Estimated by a model fitted to DFT

With estimated r²SCAN+rVV10, we obtain for a PdSb2(111) [Pa-3]/CuNbO3(021) [C2/m] stack (remark: this method failed a lab check: work of separation) an interface separation energy of 1 J/m^2.
With estimated r²SCAN+rVV10, we obtain for a W(110) [Im-3m]/LaAlO3(10-14) [R-3c] stack (remark: this method failed a lab check: work of separation) an interface separation energy of 1.85 J/m^2.
With estimated r²SCAN+rVV10, we obtain for a V6Si5(010) [Ibam]/Ni2Si(001) [Pnma] stack an interface separation energy of 4.48 J/m^2.
Calculations on an Al(111) [Fm-3m]/ThNi2(10-11) [P6/mmm] stack with estimated r²SCAN+rVV10 yield an interface separation energy of 2.94 J/m^2.
With estimated r²SCAN+rVV10, we obtain for an YPt2(110) [Fd-3m]/ScPt(110) [Pm-3m] stack an interface separation energy of 3.07 J/m^2.
With estimated r²SCAN+rVV10, we obtain for a W(110) [Im-3m]/Bi2Te3(0001) [R-3m] stack (remark: this method failed a lab check: work of separation) an interface separation energy of 1.94 J/m^2.
With estimated r²SCAN+rVV10, we obtain for a HfSiS(001) [P4/nmm]/HfRu(100) [Pm-3m] stack an interface separation energy of 2.53 J/m^2.
Calculations on P63mc GaN(11-20) on R3c BiFeO3(11-20) with estimated r²SCAN+rVV10 yield an interface separation energy of 1.82 J/m^2.